Estimates for ideal, clean interfaces

Q: What does ML-predicted r²SCAN+rVV10 give for Fm-3m Ir(111) on Pm-3m MgAu(110)?
A: The work of separation is 3.3 J/m^2.

Task: estimate the ML-predicted r²SCAN+rVV10 result for body-centered cubic Nb(110) on tetragonal Ba₄As₂O(110) (remark: this method failed a lab check: work of separation).
Answer: work of separation 1.1 J/m^2

Q: What does ML-predicted r²SCAN+rVV10 give for I4/mmm WSi2(001) on Pnma YScO3(001) (remark: this method failed a lab check: work of separation)?
A: The work of separation is 2.2 J/m^2.

Q: What does ML-predicted r²SCAN+rVV10 give for rhombohedral PdCoO₂(0001) on tetragonal Ba₂SnO₄(001) (remark: this method failed a lab check: work of separation)?
A: The work of separation is 1.2 J/m^2.

Task: estimate the ML-predicted r²SCAN+rVV10 result for the Sb(0001)/LaInO₃(100) interface (remark: this method failed a lab check: a work of adhesion's change between two substrates).
Answer: work of separation 0.5 J/m^2

Q: What does ML-predicted r²SCAN+rVV10 give for hexagonal NbAu₂(10-11) on trigonal BeF₂(10-10) (remark: this method failed a lab check: work of separation)?
A: The work of separation is 1 J/m^2.

Task: estimate the ML-predicted r²SCAN+rVV10 result for P-6m2 WC(10-10) on P-3m1 La2O2S(01-11) (remark: this method failed a lab check: work of separation).
Answer: work of separation 1.2 J/m^2

Q: What does ML-predicted r²SCAN+rVV10 give for NaCl-type HgPo(110) on cubic InAs(110) (remark: this method failed a lab check: work of separation)?
A: The work of separation is 1 J/m^2.

Q: What does ML-predicted r²SCAN+rVV10 give for hexagonal AlB₂(10-12) on cubic FeSi(100) (remark: this method failed a lab check: work of separation)?
A: The work of separation is 3.6 J/m^2.

Q: What does ML-predicted r²SCAN+rVV10 give for P6322 Ni3N(0001) on Fm-3m MgSe(100) (remark: this method failed a lab check: work of separation)?
A: The work of separation is 1.6 J/m^2.

Task: estimate the ML-predicted r²SCAN+rVV10 result for L-Mg₂NF(001) on rhombohedral RbTmS₂(0001).
Answer: work of separation 0.3 J/m^2

Task: estimate the ML-predicted r²SCAN+rVV10 result for 3C-Ag(111) on B1 ThSe(100).
Answer: work of separation 1.3 J/m^2

Q: What does ML-predicted r²SCAN+rVV10 give for the Re(0001)/Al-terminated Ti₃AlC₂(0001) interface (remark: this method has passed no lab check, and failed one on pairs that react)?
A: The work of separation is 4.2 J/m^2.

Task: estimate the ML-predicted r²SCAN+rVV10 result for orthorhombic FeAl₆(100) on orthorhombic CaTiO₃(100) (remark: this method failed a lab check: work of separation).
Answer: work of separation 1.5 J/m^2

Task: estimate the ML-predicted r²SCAN+rVV10 result for P63/mmc Zr3Al3C5(0001) on P42/mnm TaO2(110).
Answer: work of separation 2.3 J/m^2

Task: estimate the ML-predicted r²SCAN+rVV10 result for body-centered cubic Nb(111) on NaCl-type PaN(111).
Answer: work of separation 3.7 J/m^2